Values estimated by a neural network for materials that may not exist:

When R-3m PdCoO2(0001) on C2/m Ga2O3(100) is calculated with ML-r2SCAN+rVV10 with HSE06 band edges (remark: this method failed a lab check), the n-type SBH is 0.26 eV.
When hexagonal CsCrF4 [No. 189] is calculated with ML-r²SCAN, the shear modulus μ is 22.3 GPa.
When the magnesium germanium arsenide (100)/thulium oxysulfide (0001) heterointerface is calculated with ML-r2SCAN+rVV10 with HSE06 band edges (remark: 4f levels left out), the VBO (film − the substrate) is 1.93 eV.
When Sc2Pt on InP(110) is calculated with ML-r2SCAN with HSE06 band edges (remark: this method failed a lab check), the n-type SBH is 0.19 eV.
When CsK2Ag3Sb2 [R-3m] is calculated with ML-r2SCAN+rVV10, the effective mass of holes is 0.69 m0.
We ran ML-r²SCAN on monoclinic RbBe2GaAg2S7 [No. 11] and found that its ΔH_f is -0.70 eV/atom.
We ran an ML model of a learned potential on amorphous Se-As-Ga-Te (29 at.% As, 18 at.% Ga and 12 at.% Te, balance Se) and found that its dens. is 4.68 g/cc.
When AlW/amorphous hafnium oxide is calculated with ML-r²SCAN (remark: a learned potential made the glass; this method failed a lab check), the effective work function is 3.57 eV.
When In_Sn in monoclinic Ag2CdSnSeS3 [No. 8] is calculated with ML-DD-RSH-CAM (remark: further charges may be stable), the charge-state transition level (0/-) referenced to the VBM is 0.18 eV.
We ran ML-r2SCAN+rVV10 on Tl(0001) on VSi2(11−21) (C40 structure) (remark: this method failed a lab check) and found that its work of separation W_sep is 1.25 J m⁻².
When Li_Ca in monoclinic Ba2Ca(BO3)2 [No. 12] is calculated with ML-r2SCAN with HSE06 band edges (remark: further charges may be stable), the charge-state transition level (0/-) referenced to the VBM is 1.37 eV.
We ran ML-r²SCAN on tetragonal Mg2CdZnS4 [No. 121] and found that its effective mass of electrons is 0.241 m0.
We ran ML-r²SCAN on NaSr5TlO8 [Fdd2] and found that its static dielectric constant is 14.9.
When Cu_i in orthorhombic Mg8B5N10I [No. 74] (under the most favorable growth conditions for the defect) is calculated with ML-r2SCAN with HSE06 band edges (remark: further charges may be stable), the formation energy (E_F = E_g/2) is 1.76 eV.
We ran ML-r2SCAN and r2SCAN+rVV10 on monoclinic MgZnCd2Te4 [No. 14] and found that its static dielectric constant is 9.4.
When Hf5Si3 on gallium nitride (0001) is calculated with ML-r2SCAN with HSE06 band edges (remark: this method failed a lab check), the n-type SBH is 0.33 eV.
We ran ML-r2SCAN with HSE06 band edges on Y5Si3 on Ge(111) (remark: this method failed a lab check) and found that its n-type SBH is 0.39 eV.
We ran ML-r²SCAN on triclinic TcTe7S4O28 [No. 1] and found that its electronic contribution to the dielectric constant from r2SCAN is 3.97.
When Ta2AlC(0001)/platinum diphosphide (100) is calculated with ML-r2SCAN+rVV10 (remark: this method failed a lab check), the work of separation W_sep is 4.23 J m⁻².
We ran ML-r²SCAN on Nb3V on amorphous ZrO2 (remark: a learned potential made the glass; this method failed a lab check) and found that its effective work function is 3.89 eV.
We ran ML-r²SCAN on orthorhombic BaCaAs2WO10 [No. 18] and found that its isotope-pure κ_ph at T = 300 K, averaged over directions (BTE, r2SCAN) is 0.94 W/(m·K).
When Mg on Al's site in AgAl3As2Se2 [P-4m2] is calculated with ML-HSE06 (remark: further charges may be stable), the charge-state transition level (0/-) referenced to the VBM is 0.15 eV.
When amorphous B68N32 at 2.865 g/cm³ is calculated with ML-r2SCAN+rVV10 (remark: a learned potential made the glass), the energy of formation from the elements is -0.44 eV/atom.
When BaSnO3/NaTa0.25Nb0.75O3 on GdScO3(001) is calculated with an ML model of a dielectric-dependent hybrid+SOC (remark: this method failed a lab check), the VBO (first layer − the second layer) is -0.53 eV.